Estimated by a model fitted to DFT

The nearest-neighbour configuration of C occupying one Hf site and one In atom in place of a host Hf atom in baddeleyite-type HfO2 was studied in ML-predicted HSE06, where its binding energy (positive if they attract) (C_Hf(-4) + In_Hf(-1) → C_Hf–In_Hf(-5)) equals -0.42 eV. Within ML-predicted HSE06, interstitial Pd atoms with charge +1 in zinc-blende ZnSe is found to have a rate-limiting migration barrier of 0.27 eV. I migration by the interstitial mechanism in GeO2 [P3121] (α-quartz, charge -1) was studied in surrogate r2SCAN, where its migration barrier equals 0.35 eV. Substitutional Sb on the Si site and substitutional In on the Ge site side by side in SiGe, ordered as zinc blende (the real alloy is random) was studied in estimated HSE06, where its complex binding energy, In_Ge(-1) + Sb_Si(+1) → In_Ge–Sb_Si(0) equals 0.5 eV.